ML estimates for real and hypothetical materials (not simulated directly).

a-Te0.67Ta0.33O2.17 / ML-r2SCAN+rVV10 (remark: a learned potential made the glass) / dens. 6.2 g/cc
bilayer Mg2In2Te5 / ML-r2SCAN+rVV10 (remark: this method failed a lab check) / reversible work of separation per unit interface area 0.24 J/m2